Machine-learning estimates for real and hypothetical materials (not calculations).

Calculations on monolayer BiOCl on NbS2 with ML-r²SCAN+rVV10 yield a unrelaxed work of separation of 0.2 J/m².
Calculations on Ti2Ga3 on AlP(001) with ML-r²SCAN yield an interface energy of 0.8 J/m².